Estimated by a model fitted to DFT

PtP2(100) [Pa-3]/BaTiO3(100) [Amm2] junction
functional: ML-predicted r2SCAN+rVV10
work of separation W_sep: 1.26 J/m^2

Sc3InN(110) [Pm-3m]/KLaO2(0001) [R-3m] junction
functional: ML-predicted r2SCAN+rVV10
remark: this method failed a lab check: work of separation
work of separation W_sep: 0.47 J/m^2

TbAs(100) [Fm-3m]/Nb(111) [Im-3m] junction
functional: ML-predicted r2SCAN+rVV10
work of separation W_sep: 2.44 J/m^2

Pm-3m TiIr3(110) on F-43m AlSb(110)
functional: ML-predicted r2SCAN+rVV10
remark: this method failed a lab check: work of separation
work of separation W_sep: 3.12 J/m^2

Fm-3m Fe3Si(111) on Pmmm KAuO2(001)
functional: ML-predicted r2SCAN+rVV10
remark: this method failed a lab check: work of separation
work of separation W_sep: 0.34 J/m^2

CsAuCl3(112) [I4/mmm]/ScTaO4(110) [P2/c] junction
functional: ML-predicted r2SCAN+rVV10
work of separation W_sep: 0.33 J/m^2

Cmcm CaTi2O4(010) on I41md TaP(101)
functional: ML-predicted r2SCAN+rVV10
work of separation W_sep: 2.01 J/m^2

P63/mmc Cr2AlC(10-10) on Fm-3m AgBr(110)
functional: ML-predicted r2SCAN+rVV10
remark: this method failed a lab check: work of separation
work of separation W_sep: 0.94 J/m^2

Pmn21 Cu2HgSiS4(110) on Pnnm RuSb2(010)
functional: ML-predicted r2SCAN+rVV10
work of separation W_sep: 0.72 J/m^2

Fe2B(001) [I4/mcm]/Bi12GeO20(100) [I23] junction
functional: ML-predicted r2SCAN+rVV10
remark: this method failed a lab check: work of separation
work of separation W_sep: 1.57 J/m^2

Fd-3m ZrMo2(100) on P-43m Cu3TaSe4(100)
functional: ML-predicted r2SCAN+rVV10
remark: this method failed a lab check: work of separation
work of separation W_sep: 2.3 J/m^2

InPS4(100) [I-4]/B6O(10-11) [R-3m] junction
functional: ML-predicted r2SCAN+rVV10
work of separation W_sep: 2.08 J/m^2

CuMnAs(100) [P4/nmm]/Ho(10-11) [P63/mmc] junction
functional: ML-predicted r2SCAN+rVV10
work of separation W_sep: 2.81 J/m^2

P21/c Pb2O3(100) on Fm-3m CaF2(110)
functional: ML-predicted r2SCAN+rVV10
work of separation W_sep: 1.05 J/m^2

FeB(210) [Pnma]/Cu3TaSe4(100) [P-43m] junction
functional: ML-predicted r2SCAN+rVV10
remark: this method failed a lab check: work of separation
work of separation W_sep: 1.02 J/m^2

CdS(100) [F-43m]/Mg3NF3(100) [Pm-3m] junction
functional: ML-predicted r2SCAN+rVV10
work of separation W_sep: 0.89 J/m^2

CuAu3(100) [Pm-3m]/HfO2(100) [P42/nmc] junction
functional: ML-predicted r2SCAN+rVV10
remark: this method failed a lab check: work of separation
work of separation W_sep: 1.11 J/m^2

Ra(110) [Im-3m]/La(100) [Fm-3m] junction
functional: ML-predicted r2SCAN+rVV10
work of separation W_sep: 0.87 J/m^2

TiRu(100) [Pm-3m]/In(110) [I4/mmm] junction
functional: ML-predicted r2SCAN+rVV10
work of separation W_sep: 3.53 J/m^2

Ho2O3(100) [Ia-3]/GaN(11-20) [P63mc] junction
functional: ML-predicted r2SCAN+rVV10
work of separation W_sep: 1.29 J/m^2

Co(110) [Fm-3m]/ZnGa2O4(110) [Fd-3m] junction
functional: ML-predicted r2SCAN+rVV10
remark: this method failed a lab check: work of separation
work of separation W_sep: 1.7 J/m^2

P4/mbm Mo3B2(100) on F-43m LiAlSi(110)
functional: ML-predicted r2SCAN+rVV10
remark: this method failed a lab check: work of separation
work of separation W_sep: 2.79 J/m^2

Na2PtO2(001) [Immm]/Li2ZrF6(10-10) [P-31m] junction
functional: ML-predicted r2SCAN+rVV10
work of separation W_sep: 0.68 J/m^2

YNi2(111) [Fd-3m]/ThS2(001) [Pnma] junction
functional: ML-predicted r2SCAN+rVV10
remark: this method failed a lab check: work of separation
work of separation W_sep: 2.2 J/m^2